Predictions of a model fitted to DFT for known or invented materials (not calculations).

amorphous Pb63Hf37 oxide / ML-r2SCAN+rVV10 (remark: a learned potential made the glass) / formation energy per atom -2.4 eV per atom
monolayer HfSe2 on Al(111) / ML-r2SCAN+rVV10 / unrelaxed W_sep 0.5 J m⁻²
amorphous SiO₂/HfO₂ with a mixed-oxide dipole layer (75% Ca, 25% Ga) / ML-r2SCAN (remark: a learned potential made the glass; this method failed a lab check; the HfO2 is largely crystalline) / ΔVth -0.66 V
Rb5InPb8 (Pmmm) / ML-r2SCAN / electronic part of the relative permittivity (εel) 14
amorphous Ca0.5Ti0.5O0.91N0.39 on 4H-SiC / ML-r2SCAN with hybrid band edges (remark: a learned potential made the glass; this method failed a lab check) / conduction band offset (CBO, Ca₀.₅Ti₀.₅O₀.₉₁N₀.₃₉ minus 4H-SiC) -0.3 eV
Li2PO3F (Pnma) / ML-r2SCAN / estimated Eg 6.5 eV
triclinic K₃ScAs₂ (P-1), Mg-on-Sc substitution (Mg(Sc)), Δμ at the growth limit of lowest defect ΔHf / ML-r2SCAN+rVV10 with HSE06 band edges (remark: further charges may be stable) / E_form (EF at midgap) 0.4 eV
SiO₂-Al₂O₃-BaO glass (molar ratio 52.1:18.3:29.6) / ML-r2SCAN (remark: a learned potential made the glass) / static k value 8
Y2TaMnO6 (P-1) / ML-r2SCAN / ΔHf -3.2 eV per atom
Sc2Ga7AgRh (Cm) / ML-r2SCAN / ΔHf -0.5 eV per atom
triclinic Hf₄Mn₃Mo₂ (010) (P-1) / ML-PBEsol / work function φ 4.0 eV
calcium iodide (0001) [P-3m1] contacted by Hf₅Te₄(110) [I4/m] / ML-r2SCAN+rVV10 with HSE06 band edges (remark: this method failed a lab check) / n-type SBH 0.7 eV
CaLaFe4Al2 (P-6m2) / ML-r2SCAN / shear modulus 35 GPa
Ca(111) on SiO2(100) (rutile structure) / ML-r2SCAN+rVV10 (remark: this method failed a lab check) / interfacial cleavage energy 0.8 J m⁻²
Te₆₂Ge₁₉Se₁₆S₃ glass / ML-r2SCAN (remark: a learned potential made the glass) / static k value 22
TiO₂-ZnO-ZrO₂ glass (molar ratio 49:41:10) / ML-r2SCAN+rVV10 (remark: a learned potential made the glass) / formation energy per atom -2.8 eV per atom
amorphous Al51Zn49 oxide / ML-r2SCAN with HSE06's shift (remark: a learned potential made the glass; this method failed a lab check) / estimated band gap energy by the Tauc method 3.6 eV
cadmium selenide (10-10) [P6₃mc] contacted by nickel monoaluminide (110) [Pm-3m] / ML-r2SCAN+rVV10 with HSE06 band edges (remark: this method failed a lab check) / n-type SBH 0.0 eV
tetragonal Hf₈RhPd₃ (P4/mmm) / ML-r2SCAN / estimated Eg 0.0 eV
GeO₂-Al₂O₃-P₂O₅ glass (molar ratio 67.5:23.2:9.3) / ML-r2SCAN+rVV10 (remark: a learned potential made the glass) / formation energy per atom -2.3 eV per atom
Ba5Ge2 (I4/mmm) / ML-r2SCAN / ΔHf -0.5 eV per atom
tetragonal Er₄InCo₂Pt₆W (P4/mmm) / ML-r2SCAN / bulk modulus 153 GPa
SrO-doped Al₂O₃ glass (16.5 mol% SrO) / ML-r2SCAN+rVV10 (remark: a learned potential made the glass) / dens. 3.3 g/cm3
titanium nitride (001) on tungsten trioxide (010) / ML-r2SCAN+rVV10 with HSE06 band edges / n-type SBH -0.1 eV